These calculated values have been blurred a little, so none is exact.

The ΔEm ([0 0 1] direction) for Be migration by the interstitial mechanism in SiO2 (P3221, α-quartz, charge +2), according to approximate DFT-r2SCAN, is 0.50 eV.
Property: E(impurity at interface) − E(impurity in bulk Si); system: the Si0.5Ge0.5/Si(111) interface containing Cl interstitials (1.95×10¹⁴ cm⁻²) (remark: the alloy is an ordered stand-in); approximate DFT-HSE06 value: -0.25 eV.
This section concerns the indium–vacancy pair moving on the gallium sublattice in gallium mononitride (q=-3), whose highest transition-state energy among solute hops in approximate DFT-r2SCAN is 1.48 eV.
If approximate DFT-HSE06 is used for interstitial vanadium diffusion in bulk 2H-molybdenum(IV) sulfide (P63/mmc, q=+2, unpaired electrons: 3) (remark: r2SCAN's barrier changed by -0.14 eV from the smaller supercell to the larger, so it may not be converged in the cell's size), the resulting migration energy for two-dimensional diffusion in the (0 0 1) plane is about 1.01 eV.
In the approximate DFT-r2SCAN description of Ge_i migration in β-gallia (C2/m, q=+2), the (1 0 0) in-plane migration barrier (upper bound) is about 2.29 eV.
